formula & symmetry & functional & plasma frequency [eV] \\
\hline
monoclinic Pb13Ga2Y5 & Pm & ML-r²SCAN & 3.79 \\
Sr2Ca5V6NiPd & Fm-3m & ML-r²SCAN & 1.70 \\
Y2ScRu2 & C2/c & ML-r²SCAN & 2.37 \\
tetragonal Sr5Si2Bi & I4/mcm & ML-r²SCAN & 0.48 \\
orthorhombic AuRhNiAl & Pmmm & ML-r²SCAN & 4.43 \\
monoclinic Al2AgIr2CoTi2 & P2/m & ML-r²SCAN & 2.69 \\
Hf6Co7Na16 & Fm-3m & ML-r²SCAN & 1.90 \\
hexagonal CuPd4La & P-6m2 & ML-r²SCAN & 3.54 \\